Please note that all values here are machine-learned estimates of the indicated method's results, not actual calculations or measurements. Some random noise has been added.

Estimated segregation energy (negative when the best interface site is more stable than a site inside the semiconductor) for substitutional Ga at the interface between TaIr₃ (relaxed from COD 1538001) and Si(110) (remark: an idealized interface) (ML-predicted DFT (r2SCAN)): about -1.0 eV.
The table lists the ML-predicted DFT (r2SCAN) minimum segregation energy (interface minus semiconductor interior, at the most favourable site) for the Ag_i defect at the interface of Ge(110) with an overlayer of V (remark: an idealized interface) as about -2.2 eV.
For one Zr atom in an interstitial position at the CuZn (relaxed from COD 9008814)/Si(111) interface (remark: an idealized interface), the ML-predicted DFT (r2SCAN) dopant segregation energy is -1.17 eV.
The ML-predicted DFT (r2SCAN) functional places the solute segregation energy (energy with the dopant at its preferred interface site less that with it in the semiconductor) for an extra Al atom between lattice sites at an interface site in the Y₀.₈Ta₀.₂O₁.₇/SiGe₃(001) stack (remark: an idealized interface; a learned potential made the glass) at -4.2 eV.
ML-predicted DFT (r2SCAN) predicts the segregation energy (best interface site versus semiconductor bulk, negative values favour pile-up) for Ag at an interstitial site at the interface that SiGe(001) forms with ScRh₃ (relaxed from COD 2310176) (remark: an idealized interface) to be -2.6 eV.
The ML-predicted DFT (r2SCAN) interfacial dopant segregation energy for Ta at an interstitial site at an interface site in the Zr/Si(111) stack (remark: an idealized interface) is about -2.6 eV.
The entry for the Cl interstitial at the interface between Zr₃Si₂ and Ge(110) (remark: an idealized interface) records the ML-predicted DFT (r2SCAN) bulk-to-interface segregation energy as -3.10 eV.
Property: segregation energy (dopant energy at the best interface site minus that inside the semiconductor); system: Ir on Ge(001) with substitutional C on the Ge site at the interface (remark: an idealized interface); ML-predicted DFT (r2SCAN) value: -0.1 eV.
According to ML-predicted DFT (r2SCAN), the dopant segregation energy (positive if the dopant prefers the semiconductor interior to every interface site) for an extra F atom between lattice sites at the interface of Zr₀.₇La₀.₃O₁.₈₅ on Si(001) (remark: an idealized interface; a learned potential made the glass) equals -1.68 eV.
In this work, the energy of segregation (dopant at the optimal interface site minus dopant in the semiconductor) for substitutional S at the interface between Hf₅Sn₃ and Ge(001) (remark: an idealized interface) at the ML-predicted DFT (r2SCAN) level is -3.44 eV.
Within ML-predicted DFT (r2SCAN), the minimum segregation energy (interface minus semiconductor interior, at the most favourable site) for S occupying one Si site at the plane of contact between YRh and Si(001) (remark: an idealized interface) comes to about -2.2 eV.
Next is Pt at an interstitial site at the V₃Si/Si(110) interface (remark: an idealized interface), where ML-predicted DFT (r2SCAN) puts the segregation energy (best interface site versus semiconductor bulk, negative values favour pile-up) at -2.8 eV.
We consider Te on a host lattice site at the interface of Si(111) with an overlayer of ScRu (remark: an idealized interface), for which the ML-predicted DFT (r2SCAN) segregation energy (negative when the best interface site is more stable than a site inside the semiconductor) is -1.3 eV.
ML-predicted DFT (r2SCAN) | the Co_i defect placed at the RhSn₂-on-Si(111) interface (remark: an idealized interface) | minimum segregation energy (interface minus semiconductor interior, at the most favourable site) | -1.6 eV
Applied to Be substituting for Si sitting between the ScZn₁₂ film and the Si(111) surface (remark: an idealized interface), ML-predicted DFT (r2SCAN) gives the best-site segregation energy (interface minus semiconductor interior) as about -1.3 eV.
Q: What is the ML-predicted DFT (r2SCAN) interface segregation energy for B substituting for Si at the interface of Si(110) with an overlayer of WGe₂ (MoSi2 type) (remark: an idealized interface)? A: about -0.7 eV.
The ML-predicted DFT (r2SCAN) data give the solute segregation energy (energy with the dopant at its preferred interface site less that with it in the semiconductor) for a single B interstitial located at the Si(110)/HfGe boundary (remark: an idealized interface) as -3.2 eV.
